Ti3Mg2Nb in #123
functional: ML-r2SCAN
hyperbolic bandwidth: 0.000 eV

Cu4Zn2Ge in #65
functional: ML-r2SCAN
hyperbolic bandwidth: 0.000 eV

Hf3Ta7C6 in #166
functional: ML-r2SCAN
hyperbolic bandwidth: 0.000 eV

YPdTe in P63mc
functional: ML-r2SCAN
hyperbolic bandwidth: 0.000 eV

SrLaNi2Ge4 in #38
functional: ML-r2SCAN
hyperbolic bandwidth: 0.000 eV

ZrPd6Al in #123
functional: ML-r2SCAN
hyperbolic bandwidth: 0.000 eV

ZrSiAl in P-62m
functional: ML-r2SCAN
hyperbolic bandwidth: 0.000 eV

Ba2SrSi6 in #191
functional: ML-r2SCAN
hyperbolic bandwidth: 0.001 eV

V3GaAl in #12
functional: ML-r2SCAN
hyperbolic bandwidth: 0.000 eV

La2Ti3Al6CuGe7 in Fmm2
functional: ML-r2SCAN
hyperbolic bandwidth: 0.000 eV

Pt5InSb in #123
functional: ML-r2SCAN
hyperbolic bandwidth: 0.000 eV

Ca3HfPd4 in #12
functional: ML-r2SCAN
hyperbolic bandwidth: 0.000 eV

Y3Zn2Al3 in Cmcm
functional: ML-r2SCAN
hyperbolic bandwidth: 0.000 eV

Ca4Rh in #64
functional: ML-r²SCAN+rVV10
hyperbolic bandwidth: 0.000 eV

Ca7Y15Cu15Ni in #69
functional: ML-r2SCAN
hyperbolic bandwidth: 0.000 eV

Ta4Nb12Zn2Pt3 in #85
functional: ML-r2SCAN
hyperbolic bandwidth: 0.000 eV

PdSnTe in #29
functional: ML-r²SCAN+rVV10
hyperbolic bandwidth: 0.000 eV

HfMn4Ni15 in P4/mmm
functional: ML-r2SCAN
hyperbolic bandwidth: 0.000 eV

YCuSr3 in #63
functional: ML-r2SCAN
hyperbolic bandwidth: 0.000 eV

Y5NiIr4 in #10
functional: ML-r2SCAN
hyperbolic bandwidth: 0.000 eV

Sc3Rh3Ge2Bi in #186
functional: ML-r2SCAN
hyperbolic bandwidth: 0.000 eV

Nb5SbRu2 in #139
functional: ML-r2SCAN
hyperbolic bandwidth: 0.000 eV

La2Rh3PdBi4 in #115
functional: ML-r2SCAN
hyperbolic bandwidth: 0.000 eV

Mg4Pd2Al5 in #10
functional: ML-r2SCAN
hyperbolic bandwidth: 0.000 eV